Within ML-HSE06 with spin–orbit coupling, the interface of InxGa1−xAs (x = 0.5) with In0.625Al0.375As0.8125P0.1875 on GaAs(001) (remark: this method failed a lab check) is found to have a band offset VBM(In0.5Ga0.5As) − VBM(In0.625Al0.375As0.8125P0.1875) of 0.3 eV.
Within ML-HSE06 with spin–orbit coupling, the interface of GaP1−xSbx (x = 0.625) with In0.9375Al0.0625As0.25P0.75 on GaSb(001) (remark: this method failed a lab check) is found to have a band offset VBM(GaP0.375Sb0.625) − VBM(In0.9375Al0.0625As0.25P0.75) of 0.6 eV.
the interface of InxGa1−xAs (x = 0.8125) with In0.5Al0.5As0.5Sb0.5 on In0.5Al0.5As(001) was studied in ML-HSE06 with spin–orbit coupling (remark: this method failed a lab check), where its band offset VBM(In0.8125Ga0.1875As) − VBM(In0.5Al0.5As0.5Sb0.5) equals -0.3 eV.
the interface of AlxGa1−xAs (x = 0.625) with InxGa1−xP (x = 0.75) on GaP(001) was studied in ML-HSE06 with spin–orbit coupling (remark: this method failed a lab check), where its band offset VBM(Al0.625Ga0.375As) − VBM(In0.75Ga0.25P) equals 0.1 eV.